Rough figures, taken from calculations and perturbed at random

| crystal | system | method | remark | result |
|---|---|---|---|---|
| rutile tin dioxide | diffusion of interstitial As, q=+3 | approximate DFT-r2SCAN | r2SCAN's barrier changed by -0.36 eV from the smaller supercell to the larger, so it may not be converged in the cell's size | 3D migration energy barrier Em 1.6 eV |
| ordered zinc-blende In0.5Ga0.5As | As-vacancy-assisted migration of As-site S, q=+2 | approximate DFT-r2SCAN | The search reached its limit of time before it had tried every likely hop, so a lower path is likelier than usual; The guest and the vacancy have formal charges of one sign, so they may repel, and be kept together only by the definition | barrier to migration in the [0 1 0] direction 2.53 eV |
| zircon-type ZrSiO4 | diffusion of interstitial Ag, q=+1 | approximate DFT-r2SCAN | - | barrier to migration in the [0 0 1] direction 0.06 eV |